Surrogate-model predictions

With ML-predicted r²SCAN+rVV10, we obtain for hexagonal Co(101̄0) deposited on Sm₂O₂S(0001) (remark: this method failed a lab check: work of separation) a work per unit area to separate the interface into two free surfaces of 1.6 J/m2.

Calculations on BaPd(111) deposited on ThN(100) with ML-predicted r²SCAN+rVV10 yield a work per unit area to separate the interface into two free surfaces of 1.3 J/m2.

Calculations on Pnma Ni2Si(100) on Fm-3m CdF2(110) with ML-predicted r²SCAN+rVV10 (remark: this method failed a lab check: work of separation) yield a work per unit area to separate the interface into two free surfaces of 1.3 J/m2.

Calculations on Cd(101̄0) deposited on ScS(100) with ML-predicted r²SCAN+rVV10 yield a work per unit area to separate the interface into two free surfaces of 0.8 J/m2.

Calculations on FeCo(110) deposited on Si₂CN₄(100) with ML-predicted r²SCAN+rVV10 (remark: this method failed a lab check: work of separation) yield a work per unit area to separate the interface into two free surfaces of 2 J/m2.

Calculations on SiTe₂(0001) deposited on Li₃P(101̄0) with ML-predicted r²SCAN+rVV10 (remark: this method failed a lab check: work of separation) yield a work per unit area to separate the interface into two free surfaces of 0.4 J/m2.

With ML-predicted r²SCAN+rVV10, we obtain for Nb(110) deposited on PdSe₂(001) (remark: this method failed a lab check: work of separation) a work per unit area to separate the interface into two free surfaces of 2.9 J/m2.

Calculations on I4/mmm KrF2(112) on Ibam SiSe2(010) with ML-predicted r²SCAN+rVV10 yield a work per unit area to separate the interface into two free surfaces of 0.2 J/m2.

With ML-predicted r²SCAN+rVV10, we obtain for CuAl(001) deposited on LaS(100) a work per unit area to separate the interface into two free surfaces of 1.7 J/m2.

With ML-predicted r²SCAN+rVV10, we obtain for Nb₂Se(100) deposited on PdTe(101̄0) a work per unit area to separate the interface into two free surfaces of 1.2 J/m2.

Calculations on a film of Cu(001) on B-terminated ScB₂(112̄1) with ML-predicted r²SCAN+rVV10 (remark: this method has passed no lab check, and failed one on pairs that react) yield a reversible work per unit area to separate the interface into two free surfaces of 3.4 J/m2.

With ML-predicted r²SCAN+rVV10, we obtain for CuBS₂(110) deposited on CaBr₂(100) a work per unit area to separate the interface into two free surfaces of 0.3 J/m2.

With ML-predicted r²SCAN+rVV10, we obtain for Au(100) deposited on TaNi₃(010) a work per unit area to separate the interface into two free surfaces of 3.6 J/m2.

Calculations on Ni₃Si(110) deposited on trigonal GeO₂(101̄1) with ML-predicted r²SCAN+rVV10 (remark: this method failed a lab check: work of separation) yield a work per unit area to separate the interface into two free surfaces of 2.5 J/m2.

Calculations on a film of Ba(110) on RuO₂(101) with ML-predicted r²SCAN+rVV10 (remark: this method has passed no lab check, and failed one on pairs that react) yield a reversible work per unit area to separate the interface into two free surfaces of 2.7 J/m2.

With ML-predicted r²SCAN+rVV10, we obtain for Zr₅Al₃C(101̄0) deposited on CuInSe₂(110) (remark: this method failed a lab check: work of separation) a work per unit area to separate the interface into two free surfaces of 2.1 J/m2.